Machine-learning estimates, not calculations

P4132 Mo3Al2C(100) on Im-3m Li(100) was studied in ML-predicted r²SCAN+rVV10, where its work of separation equals 2.5 J m-2.